# Values estimated by a neural network for possibly hypothetical materials (not calculations)

We ran ML-r²SCAN on Ca12Zr2Ta2Si5C2 in Immm, no. 71 and found that its interband imaginary permittivity ε″ at 1.5 eV is 15.
When ScNbFe3Al in F222 is calculated with ML-r²SCAN, the interband imaginary permittivity ε″ at 1.5 eV is 32.
When PdV2Mo3B4 in Amm2, no. 38 is calculated with ML-r²SCAN, the interband imaginary permittivity ε″ at 1.5 eV is 36.
We ran ML-r²SCAN on ScBiAl6 in Cmmm, no. 65 and found that its interband imaginary permittivity ε″ at 1.5 eV is 46.
We ran ML-r²SCAN on Bi2ZrF11 in Ibam and found that its interband imaginary permittivity ε″ at 1.5 eV is 0.60.
We ran ML-r2SCAN+rVV10 on GeCuTe2Se4 in I-42m, no. 121 and found that its interband imaginary permittivity ε″ at 1.5 eV is 9.
We ran ML-r²SCAN on Ca2NiCuN in I41/a, no. 88 and found that its interband imaginary permittivity ε″ at 1.5 eV is 13.
We ran ML-r²SCAN on ScMg6Ag4 in P-6m2 and found that its interband imaginary permittivity ε″ at 1.5 eV is 17.
When Zr2RhZn in P4/mmm, no. 123 is calculated with ML-r²SCAN, the interband imaginary permittivity ε″ at 1.5 eV is 29.
We ran ML-r²SCAN on Nb6WIr in Amm2, no. 38 and found that its interband imaginary permittivity ε″ at 1.5 eV is 41.
When IrAu2Zn3 in Cmmm is calculated with ML-r²SCAN, the interband imaginary permittivity ε″ at 1.5 eV is 21.
When Zr4NiGa in I422, no. 97 is calculated with ML-r²SCAN, the interband imaginary permittivity ε″ at 1.5 eV is 27.
We ran ML-r²SCAN on NbS3 in Pm-3n, no. 223 and found that its interband imaginary permittivity ε″ at 1.5 eV is 3.8.
We ran ML-r²SCAN on Y2Ag6Al in P-3m1, no. 164 and found that its interband imaginary permittivity ε″ at 1.5 eV is 21.
We ran ML-r²SCAN on La3Pt4P2 in C2/m, no. 12 and found that its interband imaginary permittivity ε″ at 1.5 eV is 20.
We ran ML-r²SCAN on Fe2CoPdPt2 in Pc, no. 7 and found that its interband imaginary permittivity ε″ at 1.5 eV is 33.
We ran ML-r²SCAN on Zr3CuIr3Pd3 in Imm2, no. 44 and found that its interband imaginary permittivity ε″ at 1.5 eV is 26.
When ScNiW in I41/amd is calculated with ML-r²SCAN, the interband imaginary permittivity ε″ at 1.5 eV is 30.
We ran ML-r²SCAN on YPd3Pt2 in R-3m, no. 166 and found that its interband imaginary permittivity ε″ at 1.5 eV is 27.
When Ba2IrGaN in P4/mmm is calculated with ML-r²SCAN, the interband imaginary permittivity ε″ at 1.5 eV is 15.
When SbPd9Al2 in P4/mmm is calculated with ML-r²SCAN, the interband imaginary permittivity ε″ at 1.5 eV is 40.
We ran ML-r²SCAN on Ca2AuIn3Ga4 in P-4m2 and found that its interband imaginary permittivity ε″ at 1.5 eV is 27.
When K4Ni9Ag17Au2 in P-1, no. 2 is calculated with ML-r²SCAN, the interband imaginary permittivity ε″ at 1.5 eV is 19.
We ran ML-r²SCAN on Ni3Sn2P in Cmc21, no. 36 and found that its interband imaginary permittivity ε″ at 1.5 eV is 28.
When Y2Mn2Ga in Cmmm, no. 65 is calculated with ML-r²SCAN, the interband imaginary permittivity ε″ at 1.5 eV is 19.
We ran ML-r²SCAN on HfFe13Co2P5C4 in I4/mcm, no. 140 and found that its interband imaginary permittivity ε″ at 1.5 eV is 28.
We ran ML-r²SCAN on BaMgPdGa2 in Imm2, no. 44 and found that its interband imaginary permittivity ε″ at 1.5 eV is 27.
When La3Co7Ge4 in C2/m, no. 12 is calculated with ML-r²SCAN, the interband imaginary permittivity ε″ at 1.5 eV is 27.
When Eu3Ga2P4 in Pnnm is calculated with ML-r2SCAN+rVV10, the interband imaginary permittivity ε″ at 1.5 eV is 4.3.
When MgMn3Zn8Ga7Ir3 in P-4m2, no. 115 is calculated with ML-r²SCAN, the interband imaginary permittivity ε″ at 1.5 eV is 30.
We ran ML-r²SCAN on SrMg5Pd2 in Immm, no. 71 and found that its interband imaginary permittivity ε″ at 1.5 eV is 13.
We ran ML-r²SCAN on Y2TaSc in Amm2 and found that its interband imaginary permittivity ε″ at 1.5 eV is 25.